Machine-learning estimates

Within ML-r2SCAN+rVV10, a RuAl (110) contact to PtTe2 monolayer is found to have a rigid work of separation of 1.86 J/m2.
a ZrSiSe contact to ZrNCl monolayer was studied in ML-r2SCAN+rVV10, where its rigid work of separation equals 0.23 J/m2.